Surrogate-model predictions

{"compound": "Cmcm YBO3(100) on P42/mnm TiO2(110)", "method": "ML-predicted r²SCAN+rVV10", "work of separation [J/m^2]": 1.43}
{"compound": "HfMo2 (100) [Fd-3m]/VIr3 (110) [Pm-3m] interface", "method": "ML-predicted r²SCAN+rVV10", "work of separation [J/m^2]": 6.09}
{"compound": "NbSb2 (001) [C2/m]/MnBi (10-10) [P63/mmc] interface", "method": "ML-predicted r²SCAN+rVV10", "work of separation [J/m^2]": 1.59}
{"compound": "CuSe2 (001) [Pnnm]/HfO2 (110) [Fm-3m] interface", "method": "ML-predicted r²SCAN+rVV10", "remark": "this method failed a lab check: work of separation", "work of separation [J/m^2]": 0.57}
{"compound": "Ta (110) [Im-3m]/PtGe (001) [Pnma] interface", "method": "ML-predicted r²SCAN+rVV10", "work of separation [J/m^2]": 3.86}
{"compound": "Pt2Ge3 (100) [Pnma]/6H SiC (0001)B interface", "method": "ML-predicted r²SCAN+rVV10", "remark": "this method failed a lab check: work of separation", "work of separation [J/m^2]": 3.28}
{"compound": "Mo (100) [Im-3m]/K3Bi (0001) [P63/mmc] interface", "method": "ML-predicted r²SCAN+rVV10", "remark": "this method failed a lab check: work of separation", "work of separation [J/m^2]": 0.78}
{"compound": "K2SnCl6 (110) [Fm-3m]/CsCl (110) [Pm-3m] interface", "method": "ML-predicted r²SCAN+rVV10", "work of separation [J/m^2]": 0.15}
{"compound": "SnTe (100) [Fm-3m]/AgTaF6 (001) [P42/mcm] interface", "method": "ML-predicted r²SCAN+rVV10", "work of separation [J/m^2]": 0.53}
{"compound": "I4/mcm Fe2B(211) on Fm-3m Rb2O(111)", "method": "ML-predicted r²SCAN+rVV10", "remark": "this method failed a lab check: work of separation", "work of separation [J/m^2]": 0.44}
{"compound": "YSi (001) [Cmcm]/LiPd (10-10) [P-6m2] interface", "method": "ML-predicted r²SCAN+rVV10", "work of separation [J/m^2]": 3.01}
{"compound": "NbN (100) [Fm-3m]/CoSi (100) [P213] interface", "method": "ML-predicted r²SCAN+rVV10", "work of separation [J/m^2]": 2.77}